Formula  Theory  Result
TaO2(110) [P4_2/mnm] on an Au(111) [Fm-3m] substrate  ML-r²SCAN+rVV10  contact potential difference Φ(TaO2) − Φ(Au) -1.5 eV
Tb(0001) [P6_3/mmc] on an YSi(111) [Cmcm] substrate  ML-r²SCAN+rVV10  contact potential difference Φ(Tb) − Φ(YSi) -0.3 eV
Sb(0001) [R-3m] on a V2GaC(0001) [P6_3/mmc] substrate  ML-r²SCAN+rVV10  contact potential difference Φ(Sb) − Φ(V2GaC) -0.6 eV
Y4C5(010) [Pbam] on a FeAl3Si2(001) [Pbcn] substrate  ML-r²SCAN+rVV10  contact potential difference Φ(Y4C5) − Φ(FeAl3Si2) -1.5 eV
NiGe(001) [Pnma] on a Ni3Si(100) [Pm-3m] substrate, lattice match 4  ML-r²SCAN+rVV10  contact potential difference Φ(NiGe) − Φ(Ni3Si) -0.5 eV
Ni3Sn4(100) [C2/m] on a TaN(11-20) [P-6m2] substrate  ML-r²SCAN+rVV10  contact potential difference Φ(Ni3Sn4) − Φ(TaN) -0.3 eV
Pm-3m ScAl3(100) on I4/mmm La2BiO2(103)  ML-r²SCAN+rVV10  contact potential difference Φ(ScAl3) − Φ(La2BiO2) 0.5 eV
ZrN(100) [Fm-3m] on an YB2(10-11) [P6/mmm] substrate  ML-r²SCAN+rVV10  contact potential difference Φ(ZrN) − Φ(YB2) -1.2 eV
Al(100) [Fm-3m] on a Ho(0001) [P6_3/mmc] substrate  ML-r²SCAN+rVV10  contact potential difference Φ(Al) − Φ(Ho) 1.0 eV
Fm-3m Al(111) on P6/mmm CoSn(0001)  ML-r²SCAN+rVV10  contact potential difference Φ(Al) − Φ(CoSn) -0.6 eV
LaRh2(111) [Fd-3m] on an Y2C(0001) [R-3m] substrate  ML-r²SCAN+rVV10  contact potential difference Φ(LaRh2) − Φ(Y2C) -1.0 eV
LaCuO3(01-12) [R-3c] on a La10Si8O3(10-10) [P6/mmm] substrate  ML-r²SCAN+rVV10  contact potential difference Φ(LaCuO3) − Φ(La10Si8O3) 3.1 eV
TiAlN2(001) [P4/mmm] [rock salt (100)] on a La2BiO2(103) [I4/mmm] substrate  ML-r²SCAN+rVV10  contact potential difference Φ(TiAlN2) − Φ(La2BiO2) -1.8 eV
TiRu(100) [Pm-3m] on a VN(100) [Fm-3m] substrate  ML-r²SCAN+rVV10  contact potential difference Φ(TiRu) − Φ(VN) 0.2 eV
R-3m PdCoO2(01-12) on C2/m Ni3Sn4(100)  ML-r²SCAN+rVV10  contact potential difference Φ(PdCoO2) − Φ(Ni3Sn4) 0.7 eV
Pm(0001) [P6_3/mmc] on a Cr3C2(001) [Pnma] substrate  ML-r²SCAN+rVV10  contact potential difference Φ(Pm) − Φ(Cr3C2) -1.4 eV